# ML estimates for known or invented materials (not first-principles results)

We ran ML-r²SCAN on Co2RuInC [P4/mmm] and found that its solar energy absorption of an opaque layer is 47.4 %.

We ran ML-r²SCAN on Ba4Sr2Al3Ga3Ni4 [P4/mmm, tetragonal] and found that its bulk modulus −V(∂P/∂V) is 26 GPa.